Surrogate-model predictions

- α-aluminum(III) oxide, lithium-carbon pair (Li<sub>Al</sub>–C<sub>i</sub>): ML-HSE06 (remark: shallow levels aren't counted) transition level (-2/-4) above E<sub>v</sub> 6.26 eV
- monoclinic hafnium(IV) oxide [P2<sub>1</sub>/c], beryllium-lutetium pair (BeHf–LuHf): ML-estimated HSE06 (remark: shallow levels aren't counted) acceptor level (0/-1) above E<sub>v</sub> 1.02 eV
- monoclinic ZrO2 [P21/c], Ca on Zr's site next to Hf on Zr's site: ML-HSE06 (remark: shallow levels aren't counted) transition level (0/-2) above E<sub>v</sub> 1.26 eV
- 3C-carborundum, aluminum-tin pair (AlSi–SnC): estimated HSE06 (remark: shallow levels aren't counted) acceptor level (0/-1) above E<sub>v</sub> 1.62 eV
- rutile germanium(IV) oxide, tantalum-copper pair (Ta<sub>Ge</sub>–Cu<sub>i</sub>): ML-estimated HSE06 (remark: shallow levels aren't counted) double donor level (+2/+1) above E<sub>v</sub> 3.2 eV
- HfSiO4 [I41/amd], C on O's site next to Cu on Si's site: surrogate HSE06 (remark: shallow levels aren't counted) transition level (-3/-5) above E<sub>v</sub> 5.31 eV
- wurtzite gallium mononitride [P6<sub>3</sub>mc], complex of a vacancy on the nitrogen sublattice and the vanadium interstitial: estimated HSE06 (remark: shallow levels aren't counted) triple donor level (+3/+2) above E<sub>v</sub> 0.99 eV
- ordered Hf<sub>0.5</sub>Zr<sub>0.5</sub>O<sub>2</sub> [Pc], oxygen-vacancy pair (OZr–VHf), atomically ordered alloy: ML-HSE06 (remark: shallow levels aren't counted) donor level (+1/0) above E<sub>v</sub> 1.33 eV
- α-quartz silicon(IV) oxide, complex of niobium substituting for silicon and the vanadium interstitial: estimated HSE06 (remark: shallow levels aren't counted) acceptor level (0/-1) above E<sub>v</sub> 6.66 eV
- wurtzite AlN [P63mc], C on N's site next to interstitial Co: surrogate HSE06 (remark: shallow levels aren't counted) double donor level (+2/+1) above E<sub>v</sub> 1.55 eV
- zinc-blende GaP [F-43m], Al on Ga's site next to Cl on P's site: surrogate HSE06 (remark: shallow levels aren't counted) donor level (+1/0) above E<sub>v</sub> 1.49 eV